Surrogate-model predictions

Calculations on Pd on interstitial sites with charge +1 in WSe2 [P63/mmc] (bulk 2H) with ML-estimated HSE06 yield a migration barrier of 0.77 eV. Calculations on S_Te–V_Te pair [0] in zinc-blende CdTe with surrogate r2SCAN yield an energy barrier for diffusion (excluding formation) of 1.58 eV. Calculations on Sr_Si + V_Si complex with charge +2 in SiC [P63mc] (4H) with ML-HSE06 yield a migration energy of 5.1 eV. Calculations on interstitially diffusing Br, q = -1 in α-quartz SiO2 with ML-estimated r2SCAN yield an activation energy for migration of 0.25 eV. With estimated r2SCAN, we obtain for Te migration by the vacancy mechanism in Rh [Fm-3m] (fcc, on Rh's site, paired with a vacancy of Rh) a migration enthalpy of 1.79 eV. With ML-r2SCAN, we obtain for P hopping via vacancies in Al2O3 [C2/m] (θ-phase, on O's site, paired with a vacancy of O, charge +1) an energy barrier for diffusion (excluding formation) of 3.25 eV. With estimated HSE06, we obtain for Al(C) diffusing via V(C) with charge 0 in diamond an activation energy for migration of 8.45 eV. With ML-predicted r2SCAN, we obtain for Cl substituting As and migrating via a As vacancy, q = +3 in AlAs [F-43m] (zinc-blende) a long-range migration barrier of 2.37 eV. Calculations on Mo on interstitial sites carrying total charge +4 in quartz-type GeO2 with estimated r2SCAN yield a migration enthalpy of 1.37 eV. Calculations on Ru_int(0) in GaSb (zinc-blende) with surrogate r2SCAN yield a kinetic barrier to long-range diffusion of 0.73 eV. With surrogate r2SCAN, we obtain for the Mo interstitial carrying total charge +3 in anatase TiO2 a long-range migration barrier of 1.51 eV. With ML-predicted HSE06, we obtain for the interstitial Ga atom [-1] in monoclinic ZrO2 a migration barrier of 2.14 eV.